{"compound": "triclinic Na4SO5", "space_group": "P-1", "method": "ML-r2SCAN + spin-orbit coupling", "conduction-band spin splitting Δ_c [meV]": 0.0}
{"compound": "trigonal CsInSnBr6", "space_group": "P312", "method": "ML-r2SCAN + spin-orbit coupling", "conduction-band spin splitting Δ_c [meV]": 0.9}